Estimates, from a fitted model

# ML-estimated Debye temperature θ_D [K]; ML-estimated thermal conductivity [W/(cm K)]; ML-estimated average volume per atom [Å³]; ML-estimated incompressibility [GPa]; ML-estimated formation enthalpy [eV/atom]
Nd₂Hf₂S₇ = 288 0.010 21.7 80 -2.10
KOsO₃ = 414 0.08 12.69 140 -1.47
Rh₀.₀₃Co₀.₉₇Sb₃ = 306 0.09 23.2 100 -0.17
Mg₂W₂O₇ = 506 0.050 10.85 170 -2.55
Fe₀.₈₇Co₀.₁₃As₂ = 484 0.064 15.27 130 -0.28
SrAg₀.₀₃Pt₀.₉₇In = 199 0.22 24.3 71 -0.76
TaNi₂Sn = 216 0.14 14.46 170 -0.30
Ag₂C₄As₂O₇NH₁₀ = 241 0.008 10.72 18 -0.56
Gd₄CdRh = 180 0.014 27.0 59 -0.46
MgSi₃Rh = 413 0.12 15.89 120 -0.41
Lu₃Sc₆Tl₃VBi₁₄ = 151 0.09 26.7 61 -0.55
Ta₀.₇₇W₀.₂₃Se₂ = 203 0.039 21.4 50 -0.81
I4₁22 Cd₂Ge₂O₇ = 381 0.048 12.50 140 -1.66
Li₃PrSb₂ = 296 0.021 22.2 45 -0.92
Co₂O₃ = 619 0.17 8.95 240 -1.27
Fe₄SiMoC₅ = 639 0.09 9.60 230 -0.03
HfCoGe = 351 0.054 15.15 170 -0.71
Hf₃GeC₂ = 445 0.28 14.50 200 -1.00
Sn2Pt3 = 235 0.23 18.61 160 -0.57
LaNiN2 = 407 0.068 13.28 140 -0.89
GaFe3Mo2 = 455 0.09 13.02 230 -0.10
Mn2Os2O7 = 442 0.055 11.11 170 -1.49
Nd₄FeGa₁₂ = 312 0.15 19.45 80 -0.58
SrSi₀.₁Al₁.₉ = 351 0.12 24.9 50 -0.31
TiNiBi = 273 0.079 18.45 110 -0.32
K₂CuAs = 198 0.016 28.0 22 -0.41
ErSb₂Pt = 207 0.12 22.8 100 -0.90
CaZnAs = 297 0.029 21.9 56 -0.84
LaAl₄Ge₂Rh = 372 0.16 19.03 100 -0.67
Li₄Tm₂V = 212 0.09 23.2 28 0.09
Ba₀.₂Ca₀.₈InIr = 208 0.10 22.9 80 -0.48
HAgN₂O₆ = 196 0.009 11.81 21 -0.35